Neural-network predictions (not simulated directly):

## crystalline WN electrode on amorphous ZrO$_2$, with 4.5 interfacial O atoms per nm²
ML-DFT-r2SCAN results
remark: a learned potential made the glass
unrelaxed W$_{sep}$: 4.2 J/m^2

## amorphous Si$_{0.6}$Mg$_{0.4}$O$_{1.6}$/Si
ML-r2SCAN with hybrid band edges results
remark: a learned potential made the glass; this method failed a lab check
conduction-edge offset (Si$_{0.6}$Mg$_{0.4}$O$_{1.6}$ relative to Si): 2.3 eV

## TaRh2Cu in Fm-3m, (110) surface
ML-DFT-r2SCAN results
vacuum work function: 4.8 eV

## Sn$_4$In$_2$Tl$_2$SeS$_8$ in P2$_1$/m, #11
ML-r2SCAN, averaged at 300 K, over all directions results
avg. m$_h$*: 0.5 m0